Estimated by a model fitted to DFT

* LaCd(100) (Pm-3m) on TiAl₃(112) (I4/mmm): estimated r2SCAN+rVV10 work of separation W_sep 2.1 J/m^2
* Pb(111) on Ta2O5(100) (B-type pentoxide structure): estimated r2SCAN+rVV10 (remark: this method failed a lab check: a work of adhesion's change between two substrates) work of separation W_sep 0.4 J/m^2